{"compound": "CuGaS3", "space_group": "R-3", "method": "an ML model of an optimally tuned hybrid with spin-orbit coupling", "predicted band gap [eV]": 0.9}
{"compound": "monoclinic Li5SbO5", "space_group": "C2/m", "method": "an ML model of an optimally tuned hybrid with spin-orbit coupling", "predicted band gap [eV]": 6.4}
{"compound": "SrMgGa2Al", "space_group": "Pnnm", "method": "ML-HSE", "predicted band gap [eV]": 0.0}
{"compound": "Nb10H10Br2Cu2N2", "space_group": "P-1", "method": "ML-HSE", "predicted band gap [eV]": 0.0}
{"compound": "trigonal CsY3Hf4Nb2Te2O24", "space_group": "P-3", "method": "ML-HSE", "predicted band gap [eV]": 4.6}
{"compound": "tetragonal Zr5ZnSb2", "space_group": "I4/mcm", "method": "ML-HSE", "predicted band gap [eV]": 0.0}
{"compound": "monoclinic Mg3B6C8", "space_group": "C2/c", "method": "ML-HSE06 with spin-orbit coupling", "predicted band gap [eV]": 1.6}
{"compound": "triclinic Pb3TiO5", "space_group": "P-1", "method": "ML-HSE", "predicted band gap [eV]": 3.2}
{"compound": "AgMgBTe3", "space_group": "Cm", "method": "ML-HSE", "predicted band gap [eV]": 1.4}
{"compound": "triclinic RhTa7S16", "space_group": "P1", "method": "ML-HSE", "predicted band gap [eV]": 0.1}
{"compound": "orthorhombic CsGeSb", "space_group": "Pnma", "method": "ML-HSE", "predicted band gap [eV]": 1.9}
{"compound": "tetragonal Hf3Au4Sb2As2", "space_group": "I-42m", "method": "ML-HSE", "predicted band gap [eV]": 0.5}
{"compound": "rhombohedral Gd16Bi15PO48", "space_group": "R3", "method": "ML-HSE", "predicted band gap [eV]": 3.2}
{"compound": "tetragonal Ra8Sr23CaO32", "space_group": "P4/mmm", "method": "ML-PBE0", "predicted band gap [eV]": 4.6}
{"compound": "hexagonal La3LuBeS7", "space_group": "P63", "method": "ML-HSE", "predicted band gap [eV]": 2.8}
{"compound": "hexagonal W5PtN4", "space_group": "P-6m2", "method": "ML-HSE", "predicted band gap [eV]": 0.0}
{"compound": "tetragonal Be5SeS4", "space_group": "I-4m2", "method": "ML-DD-RSH-CAM with spin-orbit coupling", "predicted band gap [eV]": 4.2}
{"compound": "orthorhombic Sn2OClF", "space_group": "Cmme", "method": "ML-HSE", "predicted band gap [eV]": 2.7}
{"compound": "rhombohedral GeSn3O5", "space_group": "R-3m", "method": "ML-HSE", "predicted band gap [eV]": 2.2}
{"compound": "Li3Y2PuTe6", "space_group": "C2/m", "method": "ML-HSE", "predicted band gap [eV]": 1.6}
{"compound": "orthorhombic RaSiO3", "space_group": "P212121", "method": "ML-DD-r²SCANH with spin-orbit coupling", "predicted band gap [eV]": 7.8}
{"compound": "orthorhombic KLaSi3O8", "space_group": "Fdd2", "method": "ML-HSE", "predicted band gap [eV]": 6.8}
{"compound": "triclinic Cs4K3Rb2Ag3As4", "space_group": "P1", "method": "ML-HSE", "predicted band gap [eV]": 1.6}
{"compound": "monoclinic TaSn6Au6F45", "space_group": "P21/c", "method": "ML-HSE", "predicted band gap [eV]": 3.4}